Cc Cu2GeS3(010) on Pn-3m Cu2O(111) / ML-r2SCAN+rVV10 with HSE06 band edges / Ev(Cu2GeS3) - Ev(Cu2O): 0.3 eV
BaTe(100)/Ag5SbS4(010) / ML-r2SCAN+rVV10 with HSE06 band edges / Ev(BaTe) - Ev(Ag5SbS4): 0.4 eV
PbTe(100)/TiO2(101) (I4_1/amd) / ML-r2SCAN+rVV10 with HSE06 band edges / Ev(PbTe) - Ev(TiO2): 3.4 eV
BiNbO4(110)/RbTbS2(10-14) / ML-r2SCAN+rVV10 with HSE06 band edges (remark: 4f levels left out) / Ev(BiNbO4) - Ev(RbTbS2): -1.9 eV
hexagonal CdS(11-20)/Cu2ZnSnS4(001) / ML-r2SCAN+rVV10 with HSE06 band edges / Ev(CdS) - Ev(Cu2ZnSnS4): -0.9 eV
ScPO4(110)/CaCrO4(100) / ML-r2SCAN+rVV10 with HSE06 band edges / Ev(ScPO4) - Ev(CaCrO4): 0.0 eV
WSe2(0001)/AlO2H(100) / ML-r2SCAN+rVV10 with HSE06 band edges / Ev(WSe2) - Ev(AlO2H): 2.9 eV
KF(100)/FeSi(100) / ML-r2SCAN+rVV10 with HSE06 band edges / Ev(KF) - Ev(FeSi): -5.2 eV
MgI2(0001)/CaZn2P2(10-11) / ML-r2SCAN+rVV10 with HSE06 band edges / Ev(MgI2) - Ev(CaZn2P2): -3.1 eV
MgS(100)/NaHF2(01-12) / ML-r2SCAN+rVV10 with HSE06 band edges / Ev(MgS) - Ev(NaHF2): 5.4 eV
WSe2(0001)/KMgH3(110) / ML-r2SCAN+rVV10 with HSE06 band edges / Ev(WSe2) - Ev(KMgH3): 0.9 eV
InS(010)/Ge(110) / ML-r2SCAN+rVV10 with HSE06 band edges / Ev(InS) - Ev(Ge): -1.2 eV